Machine-learning estimates, not calculations

Within surrogate r²SCAN+rVV10, Cu(111) on LiTl(111) is found to have a work of interfacial separation of 1.9 J m⁻².

cubic NbN(100) on RbSmSe2(0001) was studied in surrogate r²SCAN+rVV10 (remark: this method failed a lab check: work of separation), where its work of interfacial separation equals 0.3 J m⁻².

Within surrogate r²SCAN+rVV10, Fm-3m ScSb(100) on P-3m1 SrZn2P2(10-11) (remark: this method failed a lab check: work of separation) is found to have a work of interfacial separation of 0.8 J m⁻².

Pbam Y4C5(110) on Pmmn TaNi3(001) was studied in surrogate r²SCAN+rVV10, where its work of interfacial separation equals 3 J m⁻².